Approximate values from a learned model for known or invented materials (not simulated directly)

## tetragonal LaPd2Si2 [I4/mmm, No. 139], (213) face
ML-RPBE results
RPBE ΔE_ads(*H): -0.3 eV

## rhombohedral Pd4Pt6Rb10Sb5 [R-3m, No. 166], (0001) face
ML-RPBE results
RPBE ΔE_ads(*S): -1.0 eV